{"compound": "ZnHg8TeSe8", "space_group": "P-31m", "method": "ML-r2SCAN", "shear modulus [GPa]": 13.0}
{"compound": "Ti4B2N3", "space_group": "P-3m1", "method": "ML-r2SCAN", "shear modulus [GPa]": 212}
{"compound": "TaWN2", "space_group": "P63/mmc", "method": "ML-r2SCAN", "shear modulus [GPa]": 210}
{"compound": "FeCoSb", "space_group": "F-43m", "method": "ML-r2SCAN", "shear modulus [GPa]": 61}
{"compound": "Ba₂Cu₃ZnP₄", "space_group": "P4̄m2", "method": "ML-r2SCAN", "shear modulus [GPa]": 44.8}
{"compound": "WCoSi₂", "space_group": "Cmcm", "method": "ML-r2SCAN", "shear modulus [GPa]": 134}
{"compound": "Fe₁₅Ni₄₇BeNd", "space_group": "Imm2", "method": "ML-PBEsol", "shear modulus [GPa]": 92}
{"compound": "Sc₆Nb₆N₁₁O₃F₄", "space_group": "P3̄m1", "method": "ML-r2SCAN", "shear modulus [GPa]": 56}
{"compound": "KPuTa₂O₆", "space_group": "P4/mmm", "method": "ML-r2SCAN+rVV10", "shear modulus [GPa]": 115}
{"compound": "ordered Zr₀.₉₃₇₅Ti₀.₀₆₂₅Ge", "space_group": "Cm", "method": "ML-r2SCAN", "shear modulus [GPa]": 68}
{"compound": "MgSc₄O₇", "space_group": "C2/c", "method": "ML-r2SCAN", "shear modulus [GPa]": 45.6}
{"compound": "Y2CuGeSi2", "space_group": "Fmmm", "method": "ML-r2SCAN", "shear modulus [GPa]": 75}